Surrogate-model predictions

We ran estimated r2SCAN+rVV10 on Fd-3m Si(100) on P-42m AgIn5Se8(001) and found that its ideal work of separation is 1.06 J/m^2. When ScRh3 (100) [Pm-3m] on a WO3 (001) [P4/nmm] substrate is calculated with estimated r2SCAN+rVV10 (remark: this method failed a lab check: work of separation), the ideal work of separation is 1.93 J/m^2. When Ca (111) deposited on orthorhombic perovskite-type YAlO3 (100) is calculated with estimated r2SCAN+rVV10 (remark: this method failed a lab check: a work of adhesion's change between two substrates), the ideal work of separation is 1.17 J/m^2. When Ta (110) deposited on TiSi2 (010) (C49 type) is calculated with estimated r2SCAN+rVV10 (remark: this method has passed no lab check, and failed one on pairs that react), the ideal work of separation is 4.3 J/m^2. We ran estimated r2SCAN+rVV10 on PdSb2 (100) [Pa-3] on a NaHoS2 (0001) [R-3m] substrate (remark: this method failed a lab check: work of separation) and found that its ideal work of separation is 0.36 J/m^2. We ran estimated r2SCAN+rVV10 on Cr (111) [Im-3m] on a Pd7Se4 (010) [P21212] substrate and found that its ideal work of separation is 3.9 J/m^2. We ran estimated r2SCAN+rVV10 on P-6m2 WC(10-11) on Cmcm DyCl3(010) (remark: this method failed a lab check: work of separation) and found that its ideal work of separation is 0.89 J/m^2. We ran estimated r2SCAN+rVV10 on Rh (111) deposited on SiO2 (100) (rutile type) (remark: this method failed a lab check: a work of adhesion's change between two substrates) and found that its ideal work of separation is 0.43 J/m^2. We ran estimated r2SCAN+rVV10 on Hf (10-11) [P63/mmc] on a CoGe2 (110) [Cmce] substrate and found that its ideal work of separation is 4.3 J/m^2. We ran estimated r2SCAN+rVV10 on Fm-3m LiCl(100) on I4mm BaSrTi2O6(110) [perovskite (100)] and found that its ideal work of separation is 0.52 J/m^2. When In (001) [I4/mmm] on a TaP (001) [I41md] substrate is calculated with estimated r2SCAN+rVV10, the ideal work of separation is 3.28 J/m^2. We ran estimated r2SCAN+rVV10 on MgAu (110) [Pm-3m] on a PtGe2 (101) [Pnnm] substrate and found that its ideal work of separation is 1.96 J/m^2. When Co (110) [Fm-3m] on an InSbS3 (001) [Pnma] substrate is calculated with estimated r2SCAN+rVV10 (remark: this method failed a lab check: work of separation), the ideal work of separation is 2.42 J/m^2. We ran estimated r2SCAN+rVV10 on P63/mmc CuS(0001) on C2/c Bi2Ti4O11(201) (remark: this method failed a lab check: work of separation) and found that its ideal work of separation is 0.64 J/m^2. We ran estimated r2SCAN+rVV10 on RuAl (111) [Pm-3m] on a MoS2 (0001) [P63/mmc] substrate (remark: this method failed a lab check: work of separation) and found that its ideal work of separation is 1.67 J/m^2. When YGe3 (010) [Cmcm] on a LaCuO3 (01-12) [R-3c] substrate is calculated with estimated r2SCAN+rVV10, the ideal work of separation is 6.65 J/m^2. We ran estimated r2SCAN+rVV10 on SrMoO4 (101) [I41/a] on a Bi2O2Se (112) [I4/mmm] substrate and found that its ideal work of separation is 0.74 J/m^2. When R-3m PtCoO2(01-12) on P212121 KAs(010) is calculated with estimated r2SCAN+rVV10 (remark: this method failed a lab check: work of separation), the ideal work of separation is 0.65 J/m^2. When Cu(001) on Mg-ended KMgF3(001) (cubic perovskite structure) is calculated with estimated r2SCAN+rVV10 (remark: this method failed a lab check: a work of adhesion's change between two substrates), the ideal work of separation is 0.5 J/m^2. We ran estimated r2SCAN+rVV10 on YP (100) [Fm-3m] on a MgGeP2 (110) [I-42d] substrate (remark: this method failed a lab check: work of separation) and found that its ideal work of separation is 0.94 J/m^2. We ran estimated r2SCAN+rVV10 on TaON (100) [P21/c] on a CdF2 (110) [Fm-3m] substrate and found that its ideal work of separation is 1.36 J/m^2. When I41md TaAs(103) on P6/mmm YbSi2(10-11) is calculated with estimated r2SCAN+rVV10, the ideal work of separation is 1.49 J/m^2. We ran estimated r2SCAN+rVV10 on NbSi2 (0001) [P6222] on a TaS2 (0001) [P63/mmc] substrate and found that its ideal work of separation is 1.45 J/m^2. When Os (10-11) [P63/mmc] on a CoAl (110) [Pm-3m] substrate is calculated with estimated r2SCAN+rVV10, the ideal work of separation is 5.13 J/m^2.